Surrogate-model predictions for real and hypothetical materials (not calculations).

Calculations on Cr2NiO4 (Ima2, No. 46) with ML-HSE06 yield an electronic dielectric constant of 4.66.
Calculations on Re2BaO8 (C2/m, No. 12) with ML-HSE06 yield an electronic dielectric constant of 2.90.
Calculations on Zn4BeLiSi2Ge2P9 (I-4, No. 82) with ML-r2SCANh yield an electronic dielectric constant of 8.9.
With ML-r2SCAN+U and HSE06, we obtain for CoNdO3 (Pnma, No. 62) an electronic dielectric constant of 5.93.
With ML-HSE06, we obtain for NAl2Te4 (P4/nnc, No. 126) an electronic dielectric constant of 9.8.
With ML-r2SCAN, we obtain for InHfPSe6 (P1) a r2SCAN electronic dielectric constant of 7.14.
With ML-r2SCAN, we obtain for ScRa2SbO6 (Fm-3m, No. 225) a r2SCAN electronic dielectric constant of 4.29.
With ML-r2SCAN, we obtain for SnAlCuS4 (P213, No. 198) a r2SCAN electronic dielectric constant of 6.86.
With ML-r2SCAN and r2SCAN+rVV10, we obtain for Al2Mg2Te5 (P-3m1, No. 164) an electronic dielectric constant of 7.04.
Calculations on WCa2SrN4 (Pmn21, No. 31) with ML-HSE06 yield an electronic dielectric constant of 4.42.
Calculations on Tl3Ta3Sc4Si4S23 (P1, No. 1) with ML-HSE06 yield an electronic dielectric constant of 5.90.
Calculations on Cd2Ca3N2Se2 (Cmc21, No. 36) with ML-r2SCAN yield a r2SCAN electronic dielectric constant of 6.30.
With ML-r2SCAN, we obtain for MoDyO4Cl (C2/m, No. 12) an electronic dielectric constant of 3.48.
With ML-r2SCAN, we obtain for Cs3K7Bi3As2Au5 (P-1, No. 2) an electronic dielectric constant of 7.53.
With ML-r2SCAN, we obtain for Cr4Rb3FrS14 (P-1, No. 2) an electronic dielectric constant of 5.08.
With ML-r2SCAN, we obtain for W4Mo2La6O27 (P-1, No. 2) a r2SCAN electronic dielectric constant of 4.03.
With ML-r2SCAN and r2SCAN+rVV10, we obtain for MoNa2O2S2 (C2/c, No. 15) an electronic dielectric constant of 3.97.
With ML-r2SCAN and r2SCAN+rVV10, we obtain for ordered GeSe1.5S0.5 (Cm, No. 8) an electronic dielectric constant of 5.34.
Calculations on CuSi2O5 (P2/m, No. 10) with ML-HSE06 yield an electronic dielectric constant of 2.61.
Calculations on P2O5 (P21/c) with ML-r2SCANh yield an electronic dielectric constant of 2.44.
With ML-r2SCAN, we obtain for LiBrO3 (R-3c, No. 167) a r2SCAN electronic dielectric constant of 3.14.
Calculations on KUO11N3 (R-3, No. 148) with ML-HSE06 yield an electronic dielectric constant of 2.36.
Calculations on Be4CaCN2 (P4/mmm, No. 123) with ML-HSE06 yield an electronic dielectric constant of 5.45.
With ML-HSE06, we obtain for Ni3VCa4F18 (C2/c, No. 15) an electronic dielectric constant of 2.28.